Estimates, from a fitted model

For each compound: ML-estimated isotropic shear modulus [GPa]; ML-estimated thermal conductivity [W/(m K)]; ML-estimated Debye temperature [kelvins]
Sm2Si3Ru, 66, 5.7, 365
Pd0.95Zn0.05Si, 64, 28.1, 369
Bi1.8Fe0.2O3 (#167), 30, 1.25, 238
Hf3Ga3P (Cmcm), 77, 9.4, 316
Ti4Al3, 79, 23.2, 508
CdTiNi2As2, 48, 2.13, 300
NdBiF6, 31, 0.88, 287
Mo2As3Pb2BrO15, 28, 1.38, 288
Ba0.92Ni4Sb6.5Sn5.5, 46, 16.5, 269
RhInF6, 29, 3.42, 317
Dy0.1Gd1.9O3, 60, 4.01, 375
SrGa2Sb2, 28, 3.18, 236
Rb2Ga3Cl11, 5.7, 0.81, 158
ErMnCd2Cu, 36, 22.3, 235
SrLiBr3, 12, 0.66, 192
YbTaCo3, 60, 5.7, 281